Estimated by a model fitted to DFT

Calculations on Fm-3m HfN(100) on P-62m TaN(11-20) with ML-estimated r2SCAN+rVV10 yield a work of separation of 3.2 J/m².

Calculations on the P63/mmc WB2(10-12)/P63/mmc Ti2GaN(0001) interface with ML-estimated r2SCAN+rVV10 yield a work of separation of 5.3 J/m².